Calculated results with some random noise added

| Crystal | Symmetry | System | Method | Remark | Result |
|---|---|---|---|---|---|
| β-Ga2O3 | C2/m | F on O's site next to interstitial O | approximate HSE06 | the host may rearrange around F_O–O_i(+1); F_O–O_i(-1) has rearranged away from the named sites | +1/-1 thermodynamic level (from VBM) 1.87 eV |
| monoclinic HfO2 | - | single O vacancy and Al at a site normally held by Hf side by side | approximate HSE06 | - | transition level below conduction band (+1/0) 1.8 eV |
| 4H-SiC | - | nearest-neighbor pair of a F interstitial and a P_C substitution | approximate HSE06 | - | pair binding energy for a Fermi level at mid-gap 0.41 eV |
| ZrO2 | P21/c | Ti migration by the interstitial mechanism, monoclinic, charge +4 | approximate r2SCAN | - | migration barrier (along [1 0 1]) 2.14 eV |